Calculated results with some random noise added

crystal  space group  case  theory  remark  binding energy Eb for (F_O–Sr_Hf) (q = +1) from F_O (q = +1) + Sr_Hf (q = 0) (isolated defects minus complex) [eV]
orthorhombic HfO2  Pca21, no. 29  Sr-on-Hf substitution adjacent to a F-on-O substitution (Sr_Hf–F_O)  approximate HSE06  the host may rearrange around F_O–Sr_Hf(+1)  0.49